# Machine-learning estimates (not calculations)

ML-r2SCAN with HSE06 band edges run on Zr3N4 in I-43d, Sm on Zr's site (remark: further charges may be stable; 4f levels left out) finished: (-/0) acceptor level above the valence band = 0.00 eV
ML-r2SCAN with HSE06 band edges run on BaSr5Y2C4S13F8 in No. 1, F-on-S antisite defect (F_{S}), Δμ at the growth limit of lowest defect ΔHf (remark: further charges may be stable) finished: formation energy ΔEf with the Fermi level at the center of the bandgap = 1.82 eV
ML-r2SCAN+rVV10 run on fcc Al(100)/X1-La2SiO5(100) stack, lattice match 2 (remark: this method failed a lab check) finished: work of separation = 0.91 J/m^2
ML-r2SCAN and r2SCAN+rVV10 run on MgGa2Se4 in P21 finished: ε_inf = 5.79